Estimated by a model fitted to DFT

Q: What does ML-predicted r2SCAN+rVV10 give for TlCl (100) grown on BaSnF6 (10-10)?
A: The W_sep is 0.16 J m-2.

Task: estimate the ML-predicted r2SCAN+rVV10 result for Pnma IrSi(101) on Cmcm CaAg(001).
Answer: W_sep 2.36 J m-2

Task: estimate the ML-predicted r2SCAN+rVV10 result for B13C2 (0001) grown on Hf2N2S (0001) (remark: this method failed a lab check: work of separation).
Answer: W_sep 2.67 J m-2

Q: What does ML-predicted r2SCAN+rVV10 give for RuO2 (110) grown on Co2MnAl (100)?
A: The W_sep is 3.94 J m-2.

Task: estimate the ML-predicted r2SCAN+rVV10 result for bcc W (110) grown on Cu2WS4 (001) (remark: this method failed a lab check: work of separation).
Answer: W_sep 1.77 J m-2

Q: What does ML-predicted r2SCAN+rVV10 give for NbP (101) grown on Th (111)?
A: The W_sep is 3.5 J m-2.

Q: What does ML-predicted r2SCAN+rVV10 give for Pm-3m TiRu(111) on Pm-3m TbHg(111)?
A: The W_sep is 3.62 J m-2.

Q: What does ML-predicted r2SCAN+rVV10 give for Pm-3m NdZn(110) on R-3m NaRhO2(10-14) (remark: this method failed a lab check: work of separation)?
A: The W_sep is 2.6 J m-2.